Crystal; Space group; Method; Result
Ti12InFeSi4 (titanium indium iron silicide); Fddd; ML-r2SCAN; optical dielectric constant (imaginary part, 633 nm) 21.5
SrSe5 (strontium selenide); C2; ML-r2SCAN+rVV10; phonon free energy Fph(600 K) -217 meV per atom